formula & theory & remark & result \\
\hline
amorphous As9Ge10S7Se74 & ML-HSE06 hybrid DFT & a learned potential made the glass & predicted electronic band gap ignoring tail states 2.34 eV \\
amorphous Si50Al50 oxynitride with 33% N & ML-HSE06 hybrid DFT & a learned potential made the glass & predicted electronic gap counting tail states 4.43 eV \\